1. V3MnZn2C2 (space group P3m1): ML-r²SCAN incompressibility 156 GPa
2. CaYScZrO6 (space group Pc): ML-r²SCAN incompressibility 168 GPa